Output of a DFT surrogate for known or invented materials (not calculations):

When Mn9AlSi2 (space group No. 139) is calculated with ML-r²SCAN, the magnetisation is 0.366 T.